Every entry in this file is a machine-learned estimate of what the listed functional would return, not a calculated or measured result. Some random noise has been added.

Next is the interface between Sn(100) and molybdenum disilicide-type WSi₂(001) containing an amount of O equivalent to 2/3 ML (remark: not checked against measurements), where surrogate DFT-r2SCAN puts the relaxed separation energy per unit area at 0.95 J/m².
The surrogate DFT-r2SCAN number for the bulk-to-interface transfer energy (dopant energy at the best interface site minus that in the semiconductor) of NiGe (MnP type) on Si(001) with interstitial F at the interface (remark: an idealized interface) is about -1.5 eV.
For reference, the surrogate DFT-r2SCAN relaxed film-substrate work of separation for the NiAl(110)/FeB-type ZrSi(111) interface after the addition of F at an areal density of 7.0 nm^-2 (remark: not checked against measurements) is about 0.6 J/m².
If you need the best-site segregation energy (interface minus semiconductor interior) for a substitutional Al atom at the junction of Y₃Si₅ and SiGe(001) (remark: an idealized interface), surrogate DFT-r2SCAN gives about -1.29 eV.
The surrogate DFT-HSE06 pair binding energy (neutral charge states, negative if unbound) for H occupying one S site and the H-on-S substitution side by side in MoS₂ monolayer is 0.8 eV.
Surrogate DFT-HSE06 binding energy of the complex (energy cost of separating the pair) for neutral pair from neutral constituents for the La_Al–Sb_O complex in θ-Al2O3 (C2/m, no. 12): -1.14 eV.
System: Ru(0001) on X1 oxyorthosilicate-type La₂SiO₅(1̄01) with Mg at a coverage of 3/4 ML trapped beneath the film (remark: not checked against measurements); functional: surrogate DFT-r2SCAN; relaxed separation work (lower of the values for leaving the impurity on the film or on the substrate): about 0.9 J/m².
Applied to a Zn–Li defect pair (Zn$_\text{i}$–Li$_\text{i}$) in α-tin(II) oxide (P4/nmm), surrogate DFT-HSE06 gives the binding energy for neutral pair from neutral constituents (positive means attraction) as 1.0 eV.
For the binding energy (positive if they attract) (between neutral defects) of the Bi-Au pair (Bi_{Sb}–Au_{Ga}) in zinc-blende gallium(III) antimonide (F-43m), surrogate DFT-HSE06 yields 0.2 eV.
Surrogate DFT-HSE06 predicts the association energy (> 0 is attractive) for neutral defects for an oxygen vacancy paired with fluorine at an interstitial site in rutile titania to be 6.2 eV.
With the surrogate r2SCAN+rVV10 functional, the interfacial work of separation for the In(101)-on-orthorhombic perovskite-type YAlO₃(100) interface carrying 11.4 atoms/nm² of H (remark: this method failed a lab check: a work of adhesion's change between two substrates) works out to about 0.2 J/m².
The predicted segregation energy (negative when the best interface site is more stable than a site inside the semiconductor) for the ScSi (CrB type)/Si(111) heterointerface hosting one Bi atom in place of a host Si atom (remark: an idealized interface), using surrogate DFT-r2SCAN, is -1.53 eV.
According to surrogate DFT-HSE06, the association energy (neutral defects, energy cost of separating the pair) for tungsten at the germanium position paired with manganese at the germanium position in zinc blende Si0.5Ge0.5 (long-range-ordered alloy) equals 0.7 eV.
The surrogate DFT-HSE06 value of the binding energy (positive if they attract) (between neutral defects) for the Ni interstitial paired with the Ni interstitial in monoclinic ZrO2 (P21/c) is -0.1 eV.
The binding energy that surrogate DFT-HSE06 assigns to MoSe₂ monolayer containing one Mo atom adsorbed on the sheet and the F adatom as nearest neighbours (remark: all defects neutral) is about 2.27 eV.
